Properties predicted by machine learning for known or invented materials (not calculations).

ML-HSE06 + spin-orbit coupling run on Si1−xGex (x = 0.21875)–Al0.1875Ga0.8125As0.75P0.25 heterointerface on GaAs(110) (remark: this method failed a lab check) finished: E_c(Al0.1875Ga0.8125As0.75P0.25) - E_c(Si0.78125Ge0.21875) = 0.5 eV
ML-HSE06 + spin-orbit coupling run on InP–Zn0.3125Mg0.6875S0.25Se0.75 heterointerface on InP(001) (remark: this method failed a lab check) finished: E_c(Zn0.3125Mg0.6875S0.25Se0.75) - E_c(InP) = 0.6 eV
ML-HSE06 + spin-orbit coupling run on AlxGa1−xSb (x = 0.375)–In0.25Al0.75As0.375Sb0.625 heterointerface on GaAs0.0625Sb0.9375(001) (remark: this method failed a lab check) finished: E_c(In0.25Al0.75As0.375Sb0.625) - E_c(Al0.375Ga0.625Sb) = 0.0 eV
ML-HSE06 + spin-orbit coupling run on Si0.46875Ge0.4375Sn0.09375–Si heterointerface on Si(001) (remark: this method failed a lab check) finished: E_c(Si) - E_c(Si0.46875Ge0.4375Sn0.09375) = -0.1 eV
ML-HSE06 + spin-orbit coupling run on GaAs1−xSbx (x = 0.5)–InAs1−xPx (x = 0.375) heterointerface on GaSb(001) (remark: this method failed a lab check) finished: E_c(InAs0.625P0.375) - E_c(GaAs0.5Sb0.5) = -0.3 eV
ML-HSE06 + spin-orbit coupling run on In0.375Ga0.625As0.8125P0.1875–AlAs1−xSbx (x = 0.1875) heterointerface on InP(001) (remark: this method failed a lab check) finished: E_c(AlAs0.8125Sb0.1875) - E_c(In0.375Ga0.625As0.8125P0.1875) = 0.6 eV
ML-HSE06 + spin-orbit coupling run on InAs0.0625P0.9375/In0.8125Al0.1875As on InP(001) (remark: this method failed a lab check) finished: E_c(In0.8125Al0.1875As) - E_c(InAs0.0625P0.9375) = -0.2 eV
ML-HSE06 + spin-orbit coupling run on InAs–ZnxMg1−xTe (x = 0.3125) heterointerface on MgS0.3125Te0.6875(001) (remark: this method failed a lab check) finished: E_c(Zn0.3125Mg0.6875Te) - E_c(InAs) = 1.7 eV
ML-HSE06 + spin-orbit coupling run on Zn0.75Mg0.25Se0.25Te0.75–InP1−xSbx (x = 0.1875) heterointerface on InP(001) (remark: this method failed a lab check) finished: E_c(InP0.8125Sb0.1875) - E_c(Zn0.75Mg0.25Se0.25Te0.75) = -0.9 eV
ML-HSE06 + spin-orbit coupling run on Si–InxGa1−xP (x = 0.5) heterointerface on GaAs(001) (remark: this method failed a lab check) finished: E_c(In0.5Ga0.5P) - E_c(Si) = 0.7 eV
ML-HSE06 + spin-orbit coupling run on Hg0.375Cd0.0625Mg0.5625S–InxAl1−xAs (x = 0.9375) heterointerface on InP(001) (remark: this method failed a lab check) finished: E_c(In0.9375Al0.0625As) - E_c(Hg0.375Cd0.0625Mg0.5625S) = -0.3 eV
ML-HSE06 + spin-orbit coupling run on Al0.3125Ga0.6875As0.25Sb0.75/Al0.75Ga0.25Sb on GaSb(001) (remark: this method failed a lab check) finished: E_c(Al0.75Ga0.25Sb) - E_c(Al0.3125Ga0.6875As0.25Sb0.75) = 0.5 eV
ML-HSE06 + spin-orbit coupling run on InxGa1−xAs (x = 0.9375)–AlxGa1−xSb (x = 0.375) heterointerface on In0.1875Ga0.8125Sb(001) (remark: this method failed a lab check) finished: E_c(Al0.375Ga0.625Sb) - E_c(In0.9375Ga0.0625As) = 1.2 eV
ML-HSE06 + spin-orbit coupling run on Al0.875Ga0.125As0.5Sb0.5–In0.6875Ga0.3125As0.9375Sb0.0625 heterointerface on In0.625Al0.375As(001) (remark: this method failed a lab check) finished: E_c(In0.6875Ga0.3125As0.9375Sb0.0625) - E_c(Al0.875Ga0.125As0.5Sb0.5) = -1.1 eV
ML-HSE06 + spin-orbit coupling run on AlAs0.875P0.125/In0.0625Al0.1875Ga0.75As0.875Sb0.125 on In0.1875Ga0.8125P(001) (remark: this method failed a lab check) finished: E_c(In0.0625Al0.1875Ga0.75As0.875Sb0.125) - E_c(AlAs0.875P0.125) = 0.3 eV
ML-HSE06 + spin-orbit coupling run on InxAl1−xP (x = 0.8125)–In0.125Al0.4375Ga0.4375As heterointerface on GaAs(001) (remark: this method failed a lab check) finished: E_c(In0.125Al0.4375Ga0.4375As) - E_c(In0.8125Al0.1875P) = 0.2 eV
ML-HSE06 + spin-orbit coupling run on In0.3125Ga0.6875As0.75P0.25–Ge heterointerface on InP(001) (remark: this method failed a lab check) finished: E_c(Ge) - E_c(In0.3125Ga0.6875As0.75P0.25) = 0.0 eV
ML-HSE06 + spin-orbit coupling run on CdS1−xSex (x = 0.8125)–In0.0625Al0.9375As0.375Sb0.625 heterointerface on InAs(001) (remark: this method failed a lab check) finished: E_c(In0.0625Al0.9375As0.375Sb0.625) - E_c(CdS0.1875Se0.8125) = 1.1 eV
ML-HSE06 + spin-orbit coupling run on CdTe–MgS1−xTex (x = 0.6875) heterointerface on InP(001) (remark: this method failed a lab check) finished: E_c(MgS0.3125Te0.6875) - E_c(CdTe) = 0.7 eV
ML-HSE06 + spin-orbit coupling run on InxGa1−xAs (x = 0.125)–InxAl1−xP (x = 0.1875) heterointerface on GaAs(001) (remark: this method failed a lab check) finished: E_c(In0.1875Al0.8125P) - E_c(In0.125Ga0.875As) = 0.0 eV
ML-HSE06 + spin-orbit coupling run on InP/In0.75Al0.25As0.25P0.75 on InP(001) (remark: this method failed a lab check) finished: E_c(In0.75Al0.25As0.25P0.75) - E_c(InP) = 0.2 eV
ML-HSE06 + spin-orbit coupling run on InxGa1−xAs (x = 0.125)–In0.875Al0.125As0.1875P0.8125 heterointerface on GaAs(001) (remark: this method failed a lab check) finished: E_c(In0.875Al0.125As0.1875P0.8125) - E_c(In0.125Ga0.875As) = 0.1 eV
ML-HSE06 + spin-orbit coupling run on In0.1875Al0.625Ga0.1875N–In0.0625Al0.8125Ga0.125N heterointerface on GaN(10−10) (remark: this method failed a lab check) finished: E_c(In0.0625Al0.8125Ga0.125N) - E_c(In0.1875Al0.625Ga0.1875N) = 0.5 eV
ML-HSE06 + spin-orbit coupling run on InxGa1−xAs (x = 0.0625)–InxGa1−xP (x = 0.375) heterointerface on InP(001) (remark: this method failed a lab check) finished: E_c(In0.375Ga0.625P) - E_c(In0.0625Ga0.9375As) = 0.4 eV